These calculated values have been blurred a little, so none is exact

| formula | space group | case | theory | remark | (0/2-) defect level above the top of the valence band [eV] |
|---|---|---|---|---|---|
| monoclinic HfO2 | P21/c | C on O's site next to S on O's site | approximate HSE06 | a level of C_O–S_O may be missing | 4.11 |